Estimates for ideal, clean interfaces

estimated r2SCAN+rVV10 gives a hexagonal MoS$_{2}$(0001)/NiF$_{2}$(101) stack an interfacial work of separation of 0.31 J/m2. estimated r2SCAN+rVV10 predicts that Fm-3m VH2(110) on Fddd Ag2SO4(011) (remark: this method failed a lab check: work of separation) has an interfacial work of separation of 1.63 J/m2.